Surrogate-model predictions

When NdCuS2(001) [P21/c] grown on ZrO2(111) [Fm-3m] is calculated with ML-estimated r²SCAN+rVV10, the work per unit area to separate the interface into two free surfaces is 0.84 J/m^2.
When Nb5Si3(110) [I4/mcm] grown on GeO2(10-11) [P3121] is calculated with ML-estimated r²SCAN+rVV10 (remark: this method failed a lab check: work of separation), the work per unit area to separate the interface into two free surfaces is 3.45 J/m^2.
We ran ML-estimated r²SCAN+rVV10 on ZrC(100) [Fm-3m] grown on MgWO4(11-1) [P2/c] (remark: this method failed a lab check: work of separation) and found that its work per unit area to separate the interface into two free surfaces is 1.51 J/m^2.
We ran ML-estimated r²SCAN+rVV10 on SrF2(111) [Fm-3m] grown on GeTe(111) [Fm-3m] and found that its work per unit area to separate the interface into two free surfaces is 0.32 J/m^2.
We ran ML-estimated r²SCAN+rVV10 on Pnma PdGe(101) on P213 PtAl(100) and found that its work per unit area to separate the interface into two free surfaces is 2.3 J/m^2.
When ScB12(110) [Fm-3m] grown on LiGa(110) [Fd-3m] is calculated with ML-estimated r²SCAN+rVV10, the work per unit area to separate the interface into two free surfaces is 2.54 J/m^2.
We ran ML-estimated r²SCAN+rVV10 on Rh2P(100) [Fm-3m] grown on Bi3Se4(0001) [R-3m] and found that its work per unit area to separate the interface into two free surfaces is 2.45 J/m^2.
We ran ML-estimated r²SCAN+rVV10 on LaTe(100) [Fm-3m] grown on GeTe(110) [Fm-3m] (remark: this method failed a lab check: work of separation) and found that its work per unit area to separate the interface into two free surfaces is 1 J/m^2.
When PdCoO2(01-12) [R-3m] grown on MgTe2O5(010) [Pbcn] is calculated with ML-estimated r²SCAN+rVV10 (remark: this method failed a lab check: work of separation), the work per unit area to separate the interface into two free surfaces is 1.32 J/m^2.
We ran ML-estimated r²SCAN+rVV10 on Ba2Bi2O5(100) [P21/c] grown on CdGeAs2(100) [I-42d] and found that its work per unit area to separate the interface into two free surfaces is 0.77 J/m^2.
We ran ML-estimated r²SCAN+rVV10 on Fm-3m ZrC(100) on Pnma Co2Si(001) and found that its work per unit area to separate the interface into two free surfaces is 2.84 J/m^2.
When Ti5Se4(110) [I4/m] grown on AuSn(10-10) [P63/mmc] is calculated with ML-estimated r²SCAN+rVV10, the work per unit area to separate the interface into two free surfaces is 0.92 J/m^2.